Neural-network predictions for known or invented materials (not first-principles results).

ML-r²SCAN+rVV10 run on orthorhombic CrB (010) deposited on trigonal Pd3P2S8 (0001) (remark: this method failed a lab check) finished: ideal work of separation = 2.30 J/m^2
ML-r²SCAN+rVV10 run on layered hexagonal MgMoN2 (0001) deposited on NaCl-type TbAs (100), coincidence cell 2 (remark: this method failed a lab check) finished: ideal work of separation = 1.45 J/m^2
ML-r²SCAN+rVV10 run on cubic NiAl (110) deposited on tetragonal Ca3BN3 (110) (remark: this method failed a lab check) finished: ideal work of separation = 1.37 J/m^2
ML-r²SCAN+rVV10 run on Pbcn AlTaO4(010) on P-1 HfZrO4(001) [baddeleyite (001)], fit 2 (remark: this method failed a lab check) finished: ideal work of separation = 2.32 J/m^2
ML-r²SCAN+rVV10 run on B1 NdS (100) deposited on cubic CoSi (110) (remark: this method failed a lab check) finished: ideal work of separation = 1.86 J/m^2
ML-r²SCAN+rVV10 run on orthorhombic SrSi6N8 (100) deposited on hexagonal MgTe (10-10) (remark: this method failed a lab check) finished: ideal work of separation = 1.14 J/m^2
ML-r²SCAN+rVV10 run on P63/mmc GaSe(0001) on P-421m BaS3(101) (remark: this method failed a lab check) finished: ideal work of separation = 0.29 J/m^2
ML-r²SCAN+rVV10 run on tetragonal LaCuOSe (101) deposited on tetragonal BaAu2O4 (100) (remark: this method failed a lab check) finished: ideal work of separation = 1.78 J/m^2
ML-r²SCAN+rVV10 run on CrSi2-type NbGe2 (10-10) deposited on rock-salt PbPo (100) (remark: this method failed a lab check) finished: ideal work of separation = 1.31 J/m^2
ML-r²SCAN+rVV10 run on P-3m1 MgI2(0001) on Fm-3m CaF2(111) (remark: this method failed a lab check) finished: ideal work of separation = 0.19 J/m^2
ML-r²SCAN+rVV10 run on Pnma Nb2C(201) on Fm-3m Fe3Si(110) (remark: this method failed a lab check) finished: ideal work of separation = 3.84 J/m^2
ML-r²SCAN+rVV10 run on tetragonal FePd (001) deposited on trigonal BaZnO2 (10-10) (remark: this method failed a lab check) finished: ideal work of separation = 2.12 J/m^2
ML-r²SCAN+rVV10 run on Pm-3m TlBr(110) on F-43m SiGe(110) (remark: this method failed a lab check) finished: ideal work of separation = 0.77 J/m^2
ML-r²SCAN+rVV10 run on orthorhombic Sr2Ge (001) deposited on ilmenite-type CaSnO3 (0001) (remark: this method failed a lab check) finished: ideal work of separation = 1.19 J/m^2
ML-r²SCAN+rVV10 run on Fd-3m MgCu2(110) on R-3 Ba2BiSbO6(11-20) (remark: this method failed a lab check) finished: ideal work of separation = 1.86 J/m^2
ML-r²SCAN+rVV10 run on D03 LaMg3 (100) deposited on scheelite HfGeO4 (001) (remark: this method failed a lab check) finished: ideal work of separation = 1.93 J/m^2